Machine-learning estimates.

Within ML-r2SCAN+rVV10 with HSE06 band edges, single-layer arsenene on a W (100) electrode (remark: this method failed a lab check) is found to have a Schottky barrier height for electrons of 1.16 eV.